# Output of a DFT surrogate for real and hypothetical materials (not first-principles results)

At the ML-r2SCAN+rVV10 with HSE06 band edges level, the ZrAl3(101)/SiO2(101) (P41212) contact (remark: this method failed a lab check) shows an electron barrier height of 2.48 eV. According to ML-r2SCAN+rVV10 with HSE06 band edges, the ZrC(100)/AlSb(111)B contact, coincidence cell 3 (remark: this method failed a lab check) has an electron barrier height of 1.34 eV. At the ML-r2SCAN+rVV10 with HSE06 band edges level, the Ag(111)/La2GeI2(0001) contact (remark: this method failed a lab check) shows an electron barrier height of -0.10 eV. At the ML-r2SCAN+rVV10 with HSE06 band edges level, I41md TaAs(001) on P63/mmc Na3Sb(0001) (remark: this method failed a lab check) shows an electron barrier height of -0.43 eV.